ML estimates for materials that may not exist (not simulated directly):

We ran ML-r²SCAN shifted to the HSE06 gap on LaN3W (C2/c) and found that its direct absorption at 589 nm is 0.0 per μm.
We ran ML-r²SCAN shifted to the HSE06 gap + SOC on AgCs3Na2Sb2 (Pmna) and found that its direct absorption at 589 nm is 16.4 per μm.
We ran ML-r²SCAN shifted to the HSE06 gap on CaCd2WN4 (Pmn21) and found that its direct absorption at 589 nm is 0.0 per μm.
When Cs2WF7 (C2/c) is calculated with ML-r²SCAN+U shifted to the HSE06 gap, the direct absorption at 589 nm is 0.0 per μm.